# Output of a DFT surrogate for real and hypothetical materials (not calculations)

Within ML-r²SCAN, the (01-12) surface of Nb6CoRu5 [P3m1] is found to have a work function of 4.29 eV.
A (118)-oriented surface of Ru-Nb compound RuNb2 [I4_1/amd] was studied in ML-r²SCAN+rVV10, where its work function equals 4.02 eV.